These calculated values have been blurred a little, so none is exact.

Question: For Al in a void of the film (site 1, with 2 Ti and 6 Si as neighbours) at a contact of amorphous Ti0.50Si0.50 on Si, wide sample 3, what is the ΔΦBn in approximate HSE06 (VASP, unrelaxed, k points: 2)? Answer: about 0.0 eV.
Note on vanadium migration by the vacancy mechanism in Ta (Im-3m, bcc, on Ta's site, paired with a vacancy of Ta): energy required to form a vacancy with approximate r²SCAN is 2.84 eV.
Modelling substitutional Si on the Al, Ga or In site at the In0.5Al0.5P/In0.5Ga0.5P(001) heterointerface (1.55×10¹⁴ atoms/cm²) with approximate r²SCAN, one finds that the site energy when replacing indium in the interior of In0.5Ga0.5P, with the main interface site taken as zero is 0.0 eV.
As for a complex of a Sn substitutional on Hf and an Y substitutional on Hf in monoclinic hafnium oxide, the E_bind (energy released on pairing) for n-type limit, EF = Ec with approximate HSE comes out at about -0.50 eV.
For a substitutional Mn impurity (Ga or In site) at the In0.25Ga0.75As/GaAs(001) interface (1.56×10¹⁴ atoms/cm²), approximate r²SCAN gives the site energy when replacing gallium in the interior of GaAs, with the main interface site taken as zero as 0.3 eV.
If you need the (+1/0) defect level below the bottom of the conduction band for Mg on Si's site next to P on Si's site in β-Si3N4 (P63/m), approximate HSE gives 5.42 eV.
Modelling H(i) diffusion in β-silicon nitride (No. 176, q = -1) with approximate r²SCAN, one finds that the upper-bound estimate of the three-dimensional migration energy barrier is 2.3 eV.
The approximate r2SCAN+rVV10 with HSE06 band edges prediction for the band offset CBM(HfSeS) − CBM(ZrSeS) of the 2D heterostructure HfSeS/ZrSeS is about -0.04 eV.
Next is interstitial H at the Ge/Si(111) interface (1.95×10¹⁴ atoms/cm²), where approximate r²SCAN puts the impurity energy in bulk germanium relative to bulk silicon at 0.09 eV.
Q: What is the approximate r²SCAN E_bind (energy released on pairing) for (Va(Al)-H(i)) (q = +1) formed from Va(Al) (q = 0) + H(i) (q = +1) for a vacancy of Al next to interstitial H in zinc-blende AlAs (F-43m) (remark: v_Al–H_i can rearrange into a lower defect; v_Al can rearrange into a lower defect)? A: 1.54 eV.
